ML-r2SCAN+rVV10 predicts that the (010) surface of KRbPuInCl6 in P1 has an IP of 4.87 eV.
ML-r2SCAN+rVV10 predicts that the Mg$_{5}$In$_{4}$Ga$_{4}$Se$_{17}$ (100) surface in I$\bar{4}$ has an IP of 6.07 eV.
ML-DFT-r2SCAN predicts that the (010) surface of Ca2GaSbN4 in Pc has an IP of 4.01 eV.
ML-DFT-r2SCAN predicts that the Hf$_{3}$Ge$_{3}$H$_{4}$Br$_{12}$Cl$_{2}$ (010) surface in P2 has an IP of 6.52 eV.